Estimates for ideal, clean interfaces

With ML-predicted r2SCAN+rVV10, we obtain for Fm-3m NiSi2(111) on an Im-3m Ta(100) substrate a work of separation of 4.21 J/m².